A fitted model's guesses for possibly hypothetical materials (not simulated directly).

F13 Rb2 (space group P-1) by ML-r2SCAN shifted to the HSE06 gap → birefringence at 589 nm 0.51
Sb2 Y1 (space group Pnma) by ML-r2SCAN+rVV10 → density of electronic states at ε_F 0.438 per eV per atom
B1 Cr1 P1 Te5 (space group C2/c) by ML-r2SCAN+U → largest principal plasma frequency 2.03 eV
Pt9 Sb2 Sn1 (space group P2/m) by ML-DFT (r2SCAN) → largest principal plasma frequency 3.05 eV